ZnxCd1−xTe (x = 0.3125)/MgSe1−xTex (x = 0.9375) heterojunction grown on GaSb(001)
functional: ML-HSE06 with spin–orbit coupling
remark: this method failed a lab check
hole barrier from the first layer into the second: 0.76 eV